Output of a DFT surrogate for real and hypothetical materials (not calculations):

With ML-r2SCAN+rVV10, we obtain for tetragonal Hf3Te2(001) grown on orthorhombic SrN6(011) (remark: this method failed a lab check) a W_sep of 0.2 J/m².

With ML-r2SCAN+rVV10, we obtain for R-3m La2GeI2(0001) on F-43m GaN(110) (remark: this method failed a lab check) a W_sep of 0.3 J/m².

Calculations on I4/mcm Ni2B(110) on R-3m Sr2NBr(0001) with ML-r2SCAN+rVV10 (remark: this method failed a lab check) yield a W_sep of 0.7 J/m².

With ML-r2SCAN+rVV10, we obtain for hexagonal K3P(0001) grown on α-AlAsO4(0001) (remark: this method failed a lab check) a W_sep of 1.6 J/m².

Calculations on P41212 SiO2(101) on P-3m1 SnS2(0001) with ML-r2SCAN+rVV10 (remark: this method failed a lab check) yield a W_sep of 0.8 J/m².

Calculations on Pm-3m FeNi3(100) on Pnma NiSi(001) with ML-r2SCAN+rVV10 (remark: this method failed a lab check) yield a W_sep of 4.3 J/m².

Calculations on cubic Mo3Ge(110) grown on perovskite Ti3AlN(110) with ML-r2SCAN+rVV10 (remark: this method failed a lab check) yield a W_sep of 5.4 J/m².

With ML-r2SCAN+rVV10, we obtain for I4/mmm Ca4P2O(001) on P63/mmc MoSe2(0001) (remark: this method failed a lab check) a W_sep of 0.5 J/m².